non-crystalline Al2O3-ZrO2-La2O3 (30.5 mol% ZrO2 and 3.4 mol% La2O3, balance Al2O3)
functional: ML-r²SCAN+rVV10
remark: a learned potential made the glass
ΔE_form: -3.34 eV per atom

In2CuAl3 (space group I-43m), (110) surface
functional: ML-r2SCAN meta-GGA
work function Φ: 4.13 eV

BaWO4 (001) (scheelite type) covered by Nb (110)
functional: ML-r²SCAN+rVV10 with HSE06 band edges
n-type SBH: 1.48 eV

SrSnO3 (001) (orthorhombic perovskite type) covered by TiN (001)
functional: ML-r²SCAN+rVV10 with HSE06 band edges
n-type SBH: -0.15 eV

Rh4Si4As2SeS (space group P-4, no. 81)
functional: ML-r2SCAN meta-GGA
shear modulus of elasticity: 82 GPa

SmNb2N4 (space group Cmcm, no. 63), (130) facet
functional: ML-RPBE
ΔE_N (RPBE): 0.67 eV

Sr3LaRhO6 (space group R-3c), Sm on Sr's site
functional: ML-r²SCAN with HSE06 band edges
remark: further charges may be stable; 4f levels left out
(+/0) donor level above the valence band: 2.63 eV

MoS2 monolayer/a-Ho0.6Al0.4O1.5 interface
functional: ML-r²SCAN with hybrid band edges
remark: a learned potential made the glass; this method failed a lab check; 4f levels left out
CBO (insulator relative to the semiconductor): 3.22 eV

Ca2AlTiSi2O9F (space group P-1, no. 2)
functional: ML-HSE06 hybrid DFT
ε_∞: 3.20

Ti6CoY2 (space group P-62m, no. 189)
functional: ML-r2SCAN meta-GGA
shear modulus of elasticity: 37.4 GPa

LiIn2PTe2 (space group I-4m2, no. 119)
functional: ML-r²SCAN+rVV10
formation energy per atom: -0.60 eV per atom

KTaS4 (space group C2/c, no. 15)
functional: ML-r²SCAN+rVV10
m_h*: 1.57 m0